ML estimates for known or invented materials

## NiGe/AlN (0001) interface
ML-r2SCAN with HSE06 band edges results
remark: this method failed a lab check
electron barrier: 2.59 eV